Surrogate-model predictions

P63/mmc PdTe(10-10) on Fm-3m Au(100) / ML-predicted r2SCAN+rVV10 / work of separation (WoS) 1.6 J/m2
LaH2(111) grown on ZrPtGe(101) / ML-predicted r2SCAN+rVV10 / work of separation (WoS) 2.2 J/m2